Estimates for ideal, clean interfaces

With ML-estimated r2SCAN+rVV10, we obtain for tetragonal Mo<sub>5</sub>Si<sub>3</sub>(110)/tetragonal ZnSnAs<sub>2</sub>(110) (remark: this method failed a lab check: work of separation) a work of separation of 2.65 J/m^2.
Calculations on cubic TmAu(110)/tetragonal InGaAs<sub>2</sub>(112) [zincblende (110)] with ML-estimated r2SCAN+rVV10 (remark: this method failed a lab check: work of separation) yield a work of separation of 1.81 J/m^2.
With ML-estimated r2SCAN+rVV10, we obtain for I-42m V3S(110) on P21/m MoTe2(001) a work of separation of 1.19 J/m^2.
With ML-estimated r2SCAN+rVV10, we obtain for Pnma CaZrO3(010) on P-4m2 AlInAs2(112) [zincblende (110)] a work of separation of 0.81 J/m^2.